Estimated by a model fitted to DFT

- monoclinic HfO2 [P21/c], iron atom occupying a hafnium site next to potassium on the hafnium site: surrogate HSE06 (remark: shallow levels aren't counted) ε(+2/+1) referenced to the valence band edge 0.24 eV
- 4H-SiC, extra F atom between lattice sites and Sn substituting for C on neighbouring sites: ML-estimated HSE06 (remark: shallow levels aren't counted) transition level above valence band (+2/+1) 0.35 eV